## Mg2VN3 (magnesium vanadium nitride) (Cmc21), B_{N} center, in the growth that favours it most
ML-r²SCAN with HSE06 band edges results
remark: further charges may be stable
formation energy with Fermi level in mid gap: 3.98 eV

## (11-20) PbHf(BO3)2 surface (R-3), from the bulk band edges
ML-r²SCAN+rVV10 results
ionization potential: 7.01 eV

## CuZn2GaS4 (copper zinc gallium sulfide) (I-42m)
ML-r2SCAN results
remark: without LO-TO splitting
top optical phonon: 352 cm⁻¹

## C18H42O2OsP2 (P-1), neutral O vacancy, O-rich
ML-r2SCAN results
defect formation energy: 3.29 eV

## Ti2Si4Bi2S9O6 (Ima2), S_{i} center
ML-HSE06 results
remark: further charges may be stable
transition level above valence band (0/-1): 1.97 eV

## melt-quenched amorphous BH (atomic ratio B:H = 82:18, 2.707 g/cc)
ML-r²SCAN+rVV10 results
remark: a learned potential made the glass
formation energy: 0.25 eV/atom

## LaGd4Y3O8Te2Cl4 (P4mm)
ML-HSE06 results
estimated band gap: 2.20 eV

## (101) Pr4N2Te3 surface (Pnma), from the bulk band edges
ML-HSE06 results
remark: 4f levels left out
ionization potential: 4.71 eV

## Ca2La8GeSi5O26 (P1)
ML-r2SCAN results
bulk modulus: 117 GPa

## CuB2AsAuS3 (P2/c), As on S's site, in the growth that favours it most
ML-r²SCAN with HSE06 band edges results
remark: further charges may be stable
formation energy with Fermi level in mid gap: 0.70 eV

## a-Al2O3/crystalline Bi3Ag interface, with 4.5 interfacial O atoms per nm²
ML-r2SCAN results
remark: a learned potential made the glass
unrelaxed work of separation: 1.91 J/m²

## YGa on InGaP2(001)
ML-r²SCAN with HSE06 band edges results
remark: this method failed a lab check
electron barrier: 0.57 eV

## a-Al2O3/La3Ir interface
ML-r2SCAN results
remark: a learned potential made the glass
unrelaxed work of separation: 2.76 J/m²

## SrPoO3 (P-1)
ML-r2SCAN results
static permittivity: 14.9

## LiAl2C2 (lithium aluminum carbide) (P-3m1)
ML-r2SCAN results
bulk modulus: 102 GPa

## SrGaCuI3Br3 (P21)
ML-r²SCAN and r²SCAN+rVV10 results
static permittivity: 6.41